Estimates, from a fitted model

ML-estimated band-gap energy [eV]
I4 O12 Pd1 Sr1 = 1.91
KIn0.03Sb0.97S2O8 = 4.42
LiGeI3 = 2.13
Ag1 I2 O8 P1 = 3.13
Ba3Mo0.2W0.8NbO8.5 = 3.56
Li0.8EuAg0.2Sb = 0.67
Cs4CuSb2F12 = 2.50
BaZn1.8Mn0.2Sb2 = 0.21
As1 Cu3 Se13 Ta2 V1 = 0.90
Mg0.8Cu0.2Bi2O4 = 2.28
MnS1.8O0.2 = 1.84
Ga4SiC4 = 2.01
Ge0.97Sn0.03O [Pnma] = 2.32
Cl3 La3 Mo1 O6 = 3.36
CsCa0.03VPb0.97O4 = 3.13
Ba5Se0.02Sb3.98 = 0.53
Ag2 Ga2 Si1 Te6 = 1.34
BiSeCl = 1.52
Hg1 Na6 O4 = 2.67
Ba1 Cs1 Tb1 Te3 = 2.18
CuInSiS2Se2 = 2.19
In2BAs0.6P2.4O12 [P6_3/m] = 5.13
In0.1Cd0.96As0.04Te0.9 = 1.27
LaTaO2N0.6S0.4 = 1.88